Properties predicted by machine learning for real and hypothetical materials (not simulated directly)

Formula, Space group, Method, Formation enthalpy [eV per atom]
Cd3ReAu2Br8, "P-1, #2", ML-r2SCAN meta-GGA, -0.57
Cu3Ag3Sn4Si6P12, "R3m, #160", ML-r²SCANh, -0.16
Mg3Zn4HgS8, "P-4m2, #115", ML-r²SCAN+rVV10, -1.12
CsRb3Na2Gd2F12, Fm-3m, ML-r2SCAN meta-GGA, -3.56
SrZnCrF6, "R-3m, #166", ML-r²SCAN+U, -3.18
YZrPt6, P4/mmm, ML-r2SCAN meta-GGA, -1.11
RbK2NaSr6Sn2O12, "Cmcm, #63", ML-r²SCAN+rVV10, -2.46
LaCoTcO5, "P-1, #2", ML-r²SCAN+U, -2.29
La2TeAt2, R-3m, ML-r²SCAN+D4, -1.60
B2OS2, "R3m, #160", ML-rev-vdW-DF2, -1.13
ZnSiNi2Ge6Te11S2, "P1, #1", ML-r²SCAN+rVV10, -0.13
Mg24Zn2In3Ga4, "P4/nmm, #129", ML-r²SCAN+rVV10, -0.09
SrLaAlGeO6, P1, ML-r2SCAN meta-GGA, -3.05
LaIrBN, "P4/nmm, #129", ML-r2SCAN meta-GGA, -1.22
Ba7NiNb16O48, Pm, ML-r²SCANh, -3.05
Na12Li4In4GePo12, I23, ML-HSE06 hybrid DFT, -0.75
CsNaLaCl5, "C2/c, #15", ML-r²SCAN+rVV10, -2.49
La2Ti4O11, R3c, ML-HSE06 hybrid DFT, -3.35
K3HoSi2O7, P63/mcm, ML-r2SCAN meta-GGA, -2.96
Rb2CuHgCl6, "I4/mmm, #139", ML-r²SCAN+rVV10, -1.43
Zn3Ga2P4, "I-42m, #121", ML-r2SCAN meta-GGA, -0.37
PtAu2, Fd-3m, ML-r2SCAN meta-GGA, 0.08
Ni2InNbO6, "R3, #146", ML-r²SCAN+U, -2.00
zb-chromium arsenide, -, ML-r2SCAN meta-GGA, -0.01
(AsCl4)(AsF6), P4/n, ML-r²SCAN+rVV10, -1.69
Ru3Zn, "P21/m, #11", ML-r2SCAN meta-GGA, 0.01
Pt5AlP2, "P4/nmm, #129", ML-r2SCAN meta-GGA, -0.57
Ti3ZnCrGa8Pt3, "Cmmm, #65", ML-r2SCAN meta-GGA, -0.53
ZrAgAl2, P4/mmm, ML-r2SCAN meta-GGA, -0.39
GeNd3Te4, R-3m, ML-r2SCAN meta-GGA, -1.41
CuNbS3, "Pnma, #62", ML-r²SCAN+rVV10, -0.88
ZrNbAu2Se4, "P4/m, #83", ML-r2SCAN meta-GGA, -0.75